Predictions of a model fitted to DFT for real and hypothetical materials

[ML-r2SCAN+rVV10] BiOAt (P4/nmm): mh* along c = 4.9 m₀
[ML-DFT-r2SCAN] Ga2B26As27N (P63mc): mh* along c = 0.98 m₀
[ML-r2SCAN+rVV10] SeF4 (C2/c): mh* along c = 2.04 m₀
[ML-DFT-r2SCAN] TiLiCsS3 (I4mm): mh* along c = 1.15 m₀
[ML-DFT-r2SCAN] Hg2PtO4 (Fddd): mh* along c = 2.33 m₀
[ML-DFT-r2SCAN] LiTb3GeSe7 (P21/m): mh* along c = 1.82 m₀
[ML-r2SCAN+rVV10] InBiAg2Br6 (R3): mh* along c = 1.63 m₀
[ML-DFT-r2SCAN] rhombohedral pyrochlore Zn2La3Sb3O14: mh* along c = 3.5 m₀
[ML-r2SCAN+rVV10] AgYBaTe2Se (Cmcm): mh* along c = 0.99 m₀
[ML-r2SCAN+rVV10] In4GeAs2Te (I-42m): mh* along c = 0.43 m₀
[ML-DFT-r2SCAN] Cd4SiS6 (P2/c): mh* along c = 1.39 m₀
[ML-DFT-r2SCAN] ZnSrRaO3 (Cmcm): mh* along c = 2.66 m₀